Machine-learning estimates, not calculations

Calculations on hexagonal BaNiO3(11-20) with a tetragonal AgTaF6(001) overlayer with ML-r2SCAN+rVV10 yield a work of separation of 1 J/m².
With ML-r2SCAN+rVV10, we obtain for orthorhombic SrSn(010) with an α-V3S(101) overlayer a work of separation of 1.27 J/m².
With ML-r2SCAN+rVV10, we obtain for cubic La2Hf2O7(110) with a trigonal CaSb2O6(10-12) overlayer a work of separation of 1.17 J/m².
With ML-r2SCAN+rVV10, we obtain for zinc-blende ZnTe(100) with a pyrite-type PdAs2(100) overlayer (remark: this method failed a lab check: work of separation) a work of separation of 0.72 J/m².